Estimates for ideal, clean interfaces

Formula	Theory	Remark	Work of separation [J/m²]
Pm-3m TmAu(100)/Immm LiC(011) stack	ML-r2SCAN+rVV10	this method failed a lab check: work of separation	1.34
Cu(001) on top of CdF2(111)	ML-r2SCAN+rVV10	this method failed a lab check: a work of adhesion's change between two substrates	0.85
Pm-3m CsAu(110)/F-43m AlAs(110) stack	ML-r2SCAN+rVV10	-	0.73
C2/m Ni3Sn4(100) on Pm-3m HfRu(100)	ML-r2SCAN+rVV10	-	4.18
Fm-3m Co2FeGa(100) on P-4m2 Ga2AsP(100) [zincblende (110)]	ML-r2SCAN+rVV10	this method failed a lab check: work of separation	2.58
Fd-3m LuIr2(100) on F-43m AlP(110)	ML-r2SCAN+rVV10	this method failed a lab check: work of separation	2.54
I41md TaAs(103)/P21/c BaO2H2(001) stack	ML-r2SCAN+rVV10	this method failed a lab check: work of separation	0.65
Pm-3m HfIr3(111)/Fm-3m Pt(111) stack	ML-r2SCAN+rVV10	-	5.4
P6422 TaSi2(10-11)/Pm-3m Cu3Au(100) stack	ML-r2SCAN+rVV10	-	3.41
R-3m Bi(01-12)/P63/mmc Hf(0001) stack	ML-r2SCAN+rVV10	-	2.67
Pbam Y4C5(110)/Fm-3m HfC(100) stack	ML-r2SCAN+rVV10	-	1.73
P63/mmc AlTi4N3(0001)/Pca21 HfO2(100) stack	ML-r2SCAN+rVV10	this method failed a lab check: work of separation	2.92
P42/m PdS(101)/P42/mnm MgF2(110) stack	ML-r2SCAN+rVV10	-	0.56
I-42m Cu2ZnGeSe4(001)/C2/c Ba2ZnO3(001) stack	ML-r2SCAN+rVV10	-	0.77
Im-3m Ta(100)/Pmc21 ScAlN2(010) [wurtzite (10-10)] stack	ML-r2SCAN+rVV10	this method failed a lab check: work of separation	2.7
P63/mmc Ti(10-10)/I41/amd YSi2(103) stack	ML-r2SCAN+rVV10	-	3.37
I4/mmm WSi2(110)/Pnma HfSi(001) stack	ML-r2SCAN+rVV10	-	3.15
P4/nmm PaAs2(001)/Pa-3 ZnSe2(100) stack	ML-r2SCAN+rVV10	this method failed a lab check: work of separation	0.78
C2 Ni5Ge3(100)/Fm-3m TbAs(100) stack	ML-r2SCAN+rVV10	-	2.07
Ca(111) on B-ended ScB2(11−21) (aluminium diboride structure)	ML-r2SCAN+rVV10	this method has passed no lab check, and failed one on pairs that react	2.64
P63/mmc TaS2(0001) on C2/m TaAs2(10-1)	ML-r2SCAN+rVV10	-	0.46
P63/mmc AlTi4N3(0001)/I-4 Ti3Ge(110) stack	ML-r2SCAN+rVV10	-	4.03
P63/m Ti3Se4(11-20)/R-3m MoB2(10-11) stack	ML-r2SCAN+rVV10	-	2.1
CuZn(110) on top of SnO2-terminated BaSnO3(001)	ML-r2SCAN+rVV10	this method failed a lab check: a work of adhesion's change between two substrates	1.51